Machine-learning estimates, not calculations

ML-estimated HSE06 gives a H_i interstitial beside interstitial Cu in wurtzite ZnO in P63mc a binding energy with the Fermi level at the conduction band's bottom of -0.16 eV.